Formula	Space group	Theory	Result
KYSiSe4	P21	ML-r2SCAN and r2SCAN+rVV10	electronic permittivity 4.97
cubic GaSb(110) with a cubic MgSe(100) overlayer	-	ML-r2SCAN+rVV10 with HSE06 band edges	valence offset (film less substrate) -1.43 eV